All values below are estimates from a machine-learned model of what the named method would give, not calculations or measurements. Some random noise has been added.

The ML-predicted r2SCAN+rVV10 prediction for the interfacial work of separation (both surfaces relaxed, impurity retained by the one that binds it more strongly) of Sc$_{2}$O$_{3}$(110) covered first with fluorine at an areal density of 11.7 nm^-2 and then with Fe(110) (remark: this method failed a lab check: a work of adhesion's change between two substrates) is 1.0 J m-2.
For a copper interstitial defect paired with a substitutional titanium impurity in germanium (Ge), we find the ML-predicted HSE06 association energy for neutral defects (energy cost of separating the pair) to be about 0.8 eV.
Question: For a Li_Cd-Co_Cd pair in CdTe, what is the binding energy (positive if they attract) (between neutral defects) in ML-predicted HSE06? Answer: about 1.5 eV.
ML-predicted HSE06 binding energy (positive if they attract) (between neutral defects) for a nearest-neighbor S_Si–Ta_Si pair in zinc blende Si0.5Ge0.5 (an ordered alloy): 0.95 eV.
ML-predicted r2SCAN | boron at an interstitial site at the interface of Y on Ge(111) (remark: an idealized interface) | segregation energy (dopant energy at the best interface site minus that inside the semiconductor) | about -2.61 eV
We report the ML-predicted r2SCAN interfacial segregation energy for the ScB$_{2}$/Ge(001) heterointerface hosting one tantalum atom in an interstitial position (remark: an idealized interface) as about -2.4 eV.
This section concerns silicon at a site normally held by S directly beside an added titanium atom on top of the layer in ML WS$_{2}$, whose binding energy (drop in energy from two distant neutral defects to one neutral pair) in ML-predicted HSE06 is 2.8 eV.
